Task: estimate the ML-r²SCAN result for Cu2FeInO4 (P-3m1) (evaluated at temperature T = 300 K).
Answer: heat capacity weighted anharmonic linewidth percent of frequency 1.97

Task: estimate the ML-r²SCAN result for SrBi(BO3)2 (R-3) (evaluated at temperature T = 300 K).
Answer: heat capacity weighted anharmonic linewidth percent of frequency 3.37

Q: What does ML-r²SCAN give for Mg2SiSe4 (Pnma) (evaluated at temperature T = 300 K)?
A: The heat capacity weighted anharmonic linewidth percent of frequency is 2.00.

Task: estimate the ML-r²SCAN result for ZnGa2SeS3 (P1) (evaluated at temperature T = 300 K).
Answer: heat capacity weighted anharmonic linewidth percent of frequency 0.90

Q: What does ML-r²SCAN give for Ga2TaAsO8 (Cmmm) (evaluated at temperature T = 300 K)?
A: The heat capacity weighted anharmonic linewidth percent of frequency is 2.29.

Q: What does ML-r2SCAN+U give for Ba2CoGe2O7 (P-421m) (at 300 K)?
A: The heat capacity weighted anharmonic linewidth percent of frequency is 3.29.

Q: What does ML-r²SCAN give for Ag2InAlSe4 (I-4) (at 300 K)?
A: The heat capacity weighted anharmonic linewidth percent of frequency is 5.73.

Q: What does ML-r²SCAN give for Zn2SiGeP4 (I-4) (evaluated at temperature T = 300 K)?
A: The heat capacity weighted anharmonic linewidth percent of frequency is 0.68.

Task: estimate the ML-r2SCAN+rVV10 result for Ba2SrIn2As4 (C2/m) (evaluated at temperature T = 300 K).
Answer: heat capacity weighted anharmonic linewidth percent of frequency 2.07

Q: What does ML-r2SCAN+U give for Ta3TiMn2PO14 (P3m1) (evaluated at temperature T = 300 K)?
A: The heat capacity weighted anharmonic linewidth percent of frequency is 3.26.

Q: What does ML-r²SCAN give for La2Se2S (Cmcm) (evaluated at temperature T = 300 K)?
A: The heat capacity weighted anharmonic linewidth percent of frequency is 1.96.

Q: What does ML-r²SCAN give for Sr2Be2AlCuO6 (I4/mmm) (at 300 K)?
A: The heat capacity weighted anharmonic linewidth percent of frequency is 2.60.

Task: estimate the ML-r2SCAN+rVV10 result for ScBiTe3 (Pnma) (evaluated at temperature T = 300 K).
Answer: heat capacity weighted anharmonic linewidth percent of frequency 2.04

Task: estimate the ML-r²SCAN result for BeGa2SnGe2WN8 (P1) (evaluated at temperature T = 300 K).
Answer: heat capacity weighted anharmonic linewidth percent of frequency 0.81

Task: estimate the ML-r2SCAN+U result for AlVO4 (aluminum vanadate) (Cmcm) (evaluated at temperature T = 300 K).
Answer: heat capacity weighted anharmonic linewidth percent of frequency 1.01

Task: estimate the ML-r2SCAN+rVV10 result for LiNaO (I4/mmm) (evaluated at temperature T = 300 K).
Answer: heat capacity weighted anharmonic linewidth percent of frequency 2.82

Task: estimate the ML-r2SCAN+rVV10 result for Al4S3 (Pnnm) (evaluated at temperature T = 300 K).
Answer: heat capacity weighted anharmonic linewidth percent of frequency 2.10

Task: estimate the ML-r²SCAN result for KBaPaO4 (I4mm) (evaluated at temperature T = 300 K).
Answer: heat capacity weighted anharmonic linewidth percent of frequency 5.35

Q: What does ML-r²SCAN give for NaPdCl2F2 (P-1) (evaluated at temperature T = 300 K)?
A: The heat capacity weighted anharmonic linewidth percent of frequency is 5.20.

Q: What does ML-r²SCAN give for LiNpSe2 (R-3m) (evaluated at temperature T = 300 K)?
A: The heat capacity weighted anharmonic linewidth percent of frequency is 4.52.

Task: estimate the ML-r2SCAN+U result for Ca3ZrMnAlO9 (Pnma) (evaluated at temperature T = 300 K).
Answer: heat capacity weighted anharmonic linewidth percent of frequency 2.51

Q: What does ML-r²SCAN give for SrGeO2 (Pm) (at 300 K)?
A: The heat capacity weighted anharmonic linewidth percent of frequency is 2.87.

Q: What does ML-r²SCAN give for LiH2PO4 (lithium dihydrogen phosphate) (Pna2_1) (evaluated at temperature T = 300 K)?
A: The heat capacity weighted anharmonic linewidth percent of frequency is 3.75.

Q: What does ML-r2SCAN+U give for YVO4 (yttrium orthovanadate) (C2/m) (evaluated at temperature T = 300 K)?
A: The heat capacity weighted anharmonic linewidth percent of frequency is 3.81.